Task: estimate the ML-r2SCAN with hybrid band edges result for amorphous In0.7Nb0.3O1.8 on SiGe3 (remark: a learned potential made the glass; this method failed a lab check).
Answer: ΔE_c (In₀.₇Nb₀.₃O₁.₈ relative to SiGe₃) -0.07 eV

Q: What does ML-r2SCAN+rVV10 give for a-HfO₂–GeO₂ (65 mol% HfO₂, 35 mol% GeO₂) (remark: a learned potential made the glass)?
A: The mass density ρ_m is 7.57 g/cm3.

Q: What does ML-r2SCAN+rVV10 with HSE06 band edges give for R-3m RbSmSe2(10-14) on R-3c IrF3(0001) (remark: 4f levels left out)?
A: The ΔE_v (RbSmSe₂ relative to IrF₃) is 0.59 eV.

Task: estimate the ML-DFT-r2SCAN result for a neutral missing O atom in Ag₅SiO₄ [Pnnm, orthorhombic] (O-rich).
Answer: formation energy E_f 2.61 eV

Q: What does ML-DFT-r2SCAN give for Pd₆AlSe₂ [I-4m2, tetragonal]?
A: The unscreened plasma frequency ω_p from the r²SCAN functional is 2.91 eV.

Q: What does ML-DFT-HSE06 give for CuGe₃S₈F₄₈ [C2/m, monoclinic]?
A: The predicted band gap E_g is 2.89 eV.

Q: What does ML-DFT-r2SCAN give for a (103)-oriented Cu₂In₃Al surface [P4/mmm, tetragonal]?
A: The surface energy σ is 0.60 J m-2.

Q: What does ML-r2SCAN with HSE06 band edges give for Zr/3C-SiC(100) (remark: this method failed a lab check)?
A: The electron barrier height is 0.30 eV.

Task: estimate the ML-DFT-r2SCAN result for a-Na₁₆Sb₂₆Te₂₆S₃₂ (at.%) (remark: a learned potential made the glass).
Answer: zero-frequency dielectric constant 26.1

Task: estimate the ML-DFT-r2SCAN result for Ca4Ga4Bi2Pd19 [Cmm2].
Answer: formation energy per atom -0.59 eV per atom

Q: What does ML-r2SCAN+rVV10 give for Ba2ZnSbAs [P21/m] (at 300 K)?
A: The isotope-pure lattice thermal conductivity (LTC) is 1.49 W/(m·K).

Q: What does ML-r2SCAN+rVV10 with HSE06 band edges give for C2/c Cu6Sn5(001) on P-4m2 AlInAs2(001) [zincblende (100)] (remark: this method failed a lab check)?
A: The electron barrier height is 0.72 eV.

Q: What does ML-DFT-r2SCAN give for the (10-10) surface of ZnZr6N4 [P63/mmc]?
A: The electron work function is 3.22 eV.

Q: What does ML-DFT-r2SCAN give for a neutral missing Ti atom in Ti₅Si₄ [P4₁2₁2, tetragonal] (Ti-rich)?
A: The formation energy E_f is 3.13 eV.

Task: estimate the ML-DFT-r2SCAN result for Co₆₈Ni₂₂Ta₁₀ metallic glass (at.%) (remark: a learned potential made the glass; the modulus is about 15% above a fully relaxed glass's).
Answer: Young's modulus of elasticity 160 GPa

Q: What does ML-r2SCAN with HSE06 band edges give for Cl substituting for O in Ba₄As₆O₁₉ [P-1, triclinic] (remark: further charges may be stable)?
A: The charge-state transition level (1-/0) referenced to the VBM is 3.04 eV.

Q: What does ML-r2SCAN+rVV10 give for C28H20Cl2HgN8O2 [P-1]?
A: The predicted band gap E_g is 2.17 eV.

Q: What does ML-DFT-r2SCAN give for Tl₄TiO₈ [C2/m, monoclinic]?
A: The static k value is 34.6.

Task: estimate the ML-DFT-r2SCAN result for KAgY2F8 [P21/m].
Answer: static k value 8.6

Q: What does ML-DFT-r2SCAN give for Y₂Co₃ [Cmce, orthorhombic]?
A: The compression modulus is 90 GPa.

Task: estimate the ML-r2SCAN with HSE06 band edges result for Sb substituting for Sn in Ti₃Sn₇O₂₀ [Cmmm, orthorhombic] (remark: further charges may be stable).
Answer: charge-state transition level (0/1+) referenced to the VBM 3.09 eV

Task: estimate the ML-DFT-r2SCAN result for YVFe₂ [P4/mmm, tetragonal].
Answer: unscreened plasma frequency ω_p from the r²SCAN functional 4.11 eV

Task: estimate the ML-r2SCAN+rVV10 with HSE06 band edges result for the orthorhombic AlO₂H(100)/orthorhombic RuP₂(101) interface.
Answer: ΔE_v (AlO₂H relative to RuP₂) -3.13 eV

Task: estimate the ML-r2SCAN+rVV10 result for a (0001)-oriented CsYAl₂Sb₂Te₂ surface [P-3m1, trigonal].
Answer: valence band maximum below the vacuum level 1.46 eV